All results below come from a machine-learned surrogate that estimates what the named method would give; none is a calculation or measurement. Some random noise has been added.

Using surrogate r2SCAN+rVV10, we find that the work of separation (relaxed separated slabs minus the joined interface, per unit area, with the impurity on its preferred side) for Nb(110)/Ta-ended TaN(0001) (tungsten carbide structure) with H at 1 monolayer coverage between film and substrate (remark: this method has passed no lab check, and failed one on pairs that react) is 3.13 J/m2.
For the relaxed work of separation for Al3Sc(111) on Zr-ended aluminium diboride-type ZrB2(0001) with P at 5.3 atoms per nm² trapped beneath the film (remark: not checked against measurements), the surrogate r2SCAN value is 1.87 J/m².
For the Sr(111)-on-W2B(101) (CuAl2 structure) interface carrying 4.1 H atoms per square nanometre (remark: this method has passed no lab check, and failed one on pairs that react), the relaxed adhesion energy (work per area to split the interface, minimized over which surface keeps the impurity) at the surrogate r2SCAN+rVV10 level of theory is 2.36 J/m².
Turning to the Cu(111)/Y2O3(110) (bixbyite structure) interface with B at a coverage of 1/3 ML (remark: this method failed a lab check: a work of adhesion's change between two substrates), the surrogate r2SCAN+rVV10 relaxed film-substrate work of separation amounts to 2.2 J/m2.
As for the interface between In(101) and Al-ended Ta2AlC(0001) (211 MAX structure) containing Cl at a dose of 1.4e15 cm^-2 (remark: this method has passed no lab check, and failed one on pairs that react), the relaxed film-substrate work of separation with surrogate r2SCAN+rVV10 comes out at 0.9 J/m².
Based on surrogate r2SCAN, the work of separation for Ni(111) on LaOBr(001) (matlockite structure) with S at an areal density of 7.0 nm^-2 where the two meet (remark: not checked against measurements) is estimated at 0.06 J/m².
Result for CuAu(101) on B-ended NbB2(0001) (aluminium diboride structure) with 9.0 atoms of N per square nanometre trapped beneath the film (remark: this method has passed no lab check, and failed one on pairs that react), surrogate r2SCAN+rVV10 level, relaxed work of separation (cost per unit area of detaching the film, with the impurity on the more favourable face): 0.6 J/m².
We consider an interface holding Cl at a dose of 1.1e15 cm^-2 between Ag(001) and tungsten carbide-type TaN(10-10) (remark: not checked against measurements), for which the surrogate r2SCAN relaxed separation work is 0.6 J/m2.
